Neural-network predictions for known or invented materials (not simulated directly):

We ran an ML model of a dielectric-dependent hybrid + spin-orbit coupling on the interface of LaScO3 with K0.5Na0.5Ta0.25Nb0.75O3 on a (001) KTaO3 substrate (remark: this method failed a lab check) and found that its barrier height for holes going from the first layer to the second layer is -0.1 eV.

We ran an ML model of a dielectric-dependent hybrid + spin-orbit coupling on the interface of K0.5Na0.5NbO3 with BiGaO3 on a (001) LaAlO3 substrate (remark: this method failed a lab check) and found that its barrier height for holes going from the first layer to the second layer is -1.0 eV.

We ran an ML model of a dielectric-dependent hybrid + spin-orbit coupling on β-Al0.25In0.5Ga1.25O3/β-AlIn0.5Ga0.5O3 on β-AlGaO3(001) (remark: this method failed a lab check) and found that its barrier height for holes going from the first layer to the second layer is 0.2 eV.

When the interface of β-In0.5Ga1.5O3 with β-Al0.5Ga1.5O3 on a (−201) β-In0.25Ga1.75O3 substrate is calculated with an ML model of a dielectric-dependent hybrid + spin-orbit coupling (remark: this method failed a lab check), the barrier height for holes going from the first layer to the second layer is 0.2 eV.

When the interface of Ba0.5Sr0.5TiO3 with La0.5Y0.5ScO3 on a (001) SrTiO3 substrate is calculated with an ML model of a dielectric-dependent hybrid + spin-orbit coupling (remark: this method failed a lab check), the barrier height for holes going from the first layer to the second layer is 0.3 eV.

When the interface of NaTaO3 with BaGeO3 on a (001) Sr0.5Pb0.5Hf0.75Sn0.25O3 substrate is calculated with an ML model of a dielectric-dependent hybrid + spin-orbit coupling (remark: this method failed a lab check), the barrier height for holes going from the first layer to the second layer is -0.2 eV.

We ran an ML model of a dielectric-dependent hybrid + spin-orbit coupling on the interface of K0.5Ag0.5TaO3 with Sr0.5Pb0.5Hf0.75Ge0.25O3 on a (001) YAlO3 substrate (remark: this method failed a lab check) and found that its barrier height for holes going from the first layer to the second layer is -0.7 eV.

When the interface of La0.5Y0.5InO3 with Ba0.5Sr0.5Zr0.75Sn0.25O3 on a (001) CaZr0.75Ti0.25O3 substrate is calculated with an ML model of a dielectric-dependent hybrid + spin-orbit coupling (remark: this method failed a lab check), the barrier height for holes going from the first layer to the second layer is 0.8 eV.

When the interface of β-Al0.5Ga1.5O3 with β-Al0.5In0.5GaO3 on a (−201) β-Ga2O3 substrate is calculated with an ML model of a dielectric-dependent hybrid + spin-orbit coupling (remark: this method failed a lab check), the barrier height for holes going from the first layer to the second layer is -0.4 eV.

We ran an ML model of a dielectric-dependent hybrid + spin-orbit coupling on the interface of AgNbO3 with LaSc0.75Lu0.25O3 on a (001) LaAl0.5Ga0.5O3 substrate (remark: this method failed a lab check) and found that its barrier height for holes going from the first layer to the second layer is 0.5 eV.

When the interface of LaScO3 with SrHfO3 on a (001) BaSnO3 substrate is calculated with an ML model of a dielectric-dependent hybrid + spin-orbit coupling (remark: this method failed a lab check), the barrier height for holes going from the first layer to the second layer is 0.5 eV.

We ran an ML model of a dielectric-dependent hybrid + spin-orbit coupling on the interface of PbZr0.75Hf0.25O3 with K0.5Na0.5NbO3 on a (001) KTaO3 substrate (remark: this method failed a lab check) and found that its barrier height for holes going from the first layer to the second layer is 0.7 eV.